Surrogate-model predictions

Calculations on β-Co (100)/TiO2 (101) [I4_1/amd] with estimated r²SCAN+rVV10 (remark: this method failed a lab check: work of separation) yield a work of separation per unit area of 1.52 J/m².
With estimated r²SCAN+rVV10, we obtain for Pm-3m TmTl(111) on Pm-3m TbZn(111) a work of separation per unit area of 3.1 J/m².